Throughout this document, values are a machine-learned model's estimates of what the named functional would produce, not calculations or measurements. Some random noise has been added.

Note on a Nb interstitial defect neighboring a Mo interstitial defect in Si-I: pairing energy for neutral pair from neutral constituents (positive means attraction) with estimated HSE06 hybrid DFT is 1.1 eV.
With the estimated HSE06 hybrid DFT functional, the interstitial-to-cluster binding energy for the dopant-decorated vacancy Al3V in Ge (germanium) after capturing sulfur at an interstitial site (remark: all defects neutral) works out to 5.5 eV.
The entry for Nb on Si's site next to interstitial S in diamond cubic Si (Fd-3m) records the estimated HSE06 hybrid DFT E$_{bind}$ (neutral defects, positive means attraction) as 3.1 eV.
The estimated HSE06 hybrid DFT result for the capture energy (drop in energy on adding one neutral interstitial to the neutral cluster) of interstitial cobalt added to a single In3V defect in Si is 1.79 eV.
Within the estimated HSE06 hybrid DFT approximation, the binding energy for neutral pair from neutral constituents (energy released on pairing) for Cd on Si's site next to vanadium on Si's site in diamond cubic Si (Fd-3m) takes the value about 1.0 eV.
For reference, the estimated HSE06 hybrid DFT binding energy of the added interstitial for one oxygen atom in an interstitial position held at the vacancy-centred Sb3V cluster in Ge (remark: all defects neutral) is 0.66 eV.
In estimated HSE06 hybrid DFT, the association energy for neutral pair from neutral constituents (isolated defects minus complex) associated with Hf on Ge's site next to Sr on Ge's site in diamond-cubic Ge (Fd-3m) is 1.9 eV.
Question: For the complex formed when the tungsten interstitial joins the Se3V cluster in diamond-cubic Ge (Fd-3m), what is the interstitial trapping energy (energy before capture minus energy after, neutral charge states throughout) in estimated HSE06 hybrid DFT? Answer: 1.78 eV.
Using estimated HSE06 hybrid DFT, we find that the binding energy of the complex (isolated defects minus complex) for neutral defects for Ga on Ge's site next to interstitial C in diamond-cubic Ge (Fd-3m) is about 0.8 eV.
When Ge-site Na paired with W at an interstitial site (Na(Ge)–W(i)) in zinc-blende Si0.5Ge0.5 (F-43m, ordered alloy) is treated with estimated HSE06 hybrid DFT, the Eb (positive if bound) for neutral pair from neutral constituents is 2.45 eV.
The estimated HSE06 hybrid DFT value of the trapping energy (energy released when the neutral cluster binds one more neutral interstitial) for an interstitial oxygen atom bound to a monovacancy with one Ge substituted in its first shell in Si is 2.3 eV.
The E_bind for neutral defects (energy cost of separating the pair) that estimated HSE06 hybrid DFT assigns to Pd on Ge's site next to interstitial Mo in diamond-cubic Ge (Fd-3m) is about 1.92 eV.
For a complex of one vacancy and four Sn on adjoining lattice sites in Si-I with an interstitial oxygen atom attached, the estimated HSE06 hybrid DFT attachment energy (one extra neutral interstitial joining a neutral cluster, positive if bound) is about 0.5 eV.
What does estimated HSE06 hybrid DFT give for the binding energy (> 0 is attractive) for neutral pair from neutral constituents of P on Si's site next to interstitial Na in zinc-blende SiGe (F-43m, an ordered alloy)? 0.5 eV.
